Predictions of a model fitted to DFT for possibly hypothetical materials:

With ML-r²SCAN, we obtain for (V,Yb)Ox-inserted amorphous SiO2/HfO2 at a cation dose of 3.6×10¹⁴ cm⁻² (50% V, 50% Yb) (remark: a learned potential made the glass; this method failed a lab check; the HfO2 is largely crystalline) a threshold voltage shift of -0.117 V.